{"formula": "ZnS(001) contacted by Sc3CoC4", "xc": "ML-DFT-r2SCAN", "interfacial energy γ [J m⁻²]": -0.9}
{"formula": "6H-SiC(0001) contacted by MgGa2", "xc": "ML-DFT-r2SCAN", "interfacial energy γ [J m⁻²]": 1.4}
{"formula": "H-terminated diamond(111) contacted by TiCu2Al", "xc": "ML-DFT-r2SCAN", "interfacial energy γ [J m⁻²]": 0.8}
{"formula": "CdTe(110) contacted by BePd", "xc": "ML-DFT-r2SCAN", "interfacial energy γ [J m⁻²]": 0.8}
{"formula": "Pd5B2 on AlAs(110)", "xc": "ML-DFT-r2SCAN", "interfacial energy γ [J m⁻²]": 0.5}
{"formula": "Cd2SeTe(110) contacted by PdSn", "xc": "ML-DFT-r2SCAN", "interfacial energy γ [J m⁻²]": 0.7}
{"formula": "Si(110) contacted by TaPt3", "xc": "ML-DFT-r2SCAN", "interfacial energy γ [J m⁻²]": 0.2}
{"formula": "ErZn12 on Cd2SeTe(001)", "xc": "ML-DFT-r2SCAN", "interfacial energy γ [J m⁻²]": 0.3}
{"formula": "Ge(111) contacted by VSb2", "xc": "ML-DFT-r2SCAN", "interfacial energy γ [J m⁻²]": 0.8}
{"formula": "AlP(001) contacted by HfPt3", "xc": "ML-DFT-r2SCAN", "interfacial energy γ [J m⁻²]": 1.0}
{"formula": "Ga2AsP(110) contacted by ScGe", "xc": "ML-DFT-r2SCAN", "interfacial energy γ [J m⁻²]": -0.2}
{"formula": "AlSb(001) contacted by PtAl2", "xc": "ML-DFT-r2SCAN", "interfacial energy γ [J m⁻²]": 0.8}
{"formula": "GaP(100) contacted by ZrC", "xc": "ML-DFT-r2SCAN", "interfacial energy γ [J m⁻²]": 0.3}
{"formula": "Cd2SeTe(001) contacted by CoSi2", "xc": "ML-DFT-r2SCAN", "interfacial energy γ [J m⁻²]": 1.6}
{"formula": "6H-SiC(000-1) contacted by TiB2", "xc": "ML-DFT-r2SCAN", "interfacial energy γ [J m⁻²]": 1.5}
{"formula": "Pt5Ga3 on InGaAs2(110)", "xc": "ML-DFT-r2SCAN", "interfacial energy γ [J m⁻²]": 0.5}
{"formula": "Si(100) contacted by ErAs, with interfacial Se", "xc": "ML-DFT-r2SCAN", "interfacial energy γ [J m⁻²]": 0.9}
{"formula": "In2AsP(110) contacted by LaSi", "xc": "ML-DFT-r2SCAN", "interfacial energy γ [J m⁻²]": -0.8}
{"formula": "Si(100) contacted by NbSn2, with interfacial Ir", "xc": "ML-DFT-r2SCAN", "interfacial energy γ [J m⁻²]": 0.7}
{"formula": "AlGaSb2(110) contacted by TiNi", "xc": "ML-DFT-r2SCAN", "interfacial energy γ [J m⁻²]": 0.4}
{"formula": "AlN(10-10) contacted by Ti3Ga", "xc": "ML-DFT-r2SCAN", "interfacial energy γ [J m⁻²]": 1.4}
{"formula": "AlN(0001) contacted by VPd3", "xc": "ML-DFT-r2SCAN", "interfacial energy γ [J m⁻²]": 1.9}
{"formula": "In2AsP(001) contacted by VNi3", "xc": "ML-DFT-r2SCAN", "interfacial energy γ [J m⁻²]": 0.6}
{"formula": "AlP(001) contacted by PdCu3", "xc": "ML-DFT-r2SCAN", "interfacial energy γ [J m⁻²]": 0.7}